Surrogate-model predictions

{"compound": "trigonal Hf2N2S (0001) deposited on hexagonal CaAgP (10-10)", "method": "ML-estimated r²SCAN+rVV10", "work of separation [J/m²]": 1.09}
{"compound": "orthorhombic Pt2Ge3 (100) deposited on cubic VIr3 (110)", "method": "ML-estimated r²SCAN+rVV10", "work of separation [J/m²]": 4.23}
{"compound": "rhombohedral LaCuO3 (01-12) deposited on trigonal Mg3Sb2 (0001)", "method": "ML-estimated r²SCAN+rVV10", "remark": "this method failed a lab check: work of separation", "work of separation [J/m²]": 3.81}
{"compound": "Al (111)/HfC (001) stack", "method": "ML-estimated r²SCAN+rVV10", "remark": "this method has passed no lab check, and failed one on pairs that react", "work of separation [J/m²]": 2.33}
{"compound": "cubic YIr2 (111) deposited on orthorhombic RuAs2 (010)", "method": "ML-estimated r²SCAN+rVV10", "remark": "this method failed a lab check: work of separation", "work of separation [J/m²]": 2.98}
{"compound": "P6/mmm LaZn5(10-10) on R-3c Zr3O(10-11)", "method": "ML-estimated r²SCAN+rVV10", "work of separation [J/m²]": 2.82}
{"compound": "cubic Cu (100) deposited on trigonal TiSe2 (0001)", "method": "ML-estimated r²SCAN+rVV10", "work of separation [J/m²]": 1.36}
{"compound": "Pm-3m NdHg(110) on Fd-3m LuIr2(110)", "method": "ML-estimated r²SCAN+rVV10", "work of separation [J/m²]": 3.12}